Estimates from a network trained on simulations for materials that may not exist (not simulated directly):

When SrMgBi (I4/mmm, tetragonal) is calculated with ML-r2SCAN+rVV10, the N(E_F) is 0.151 per eV per atom.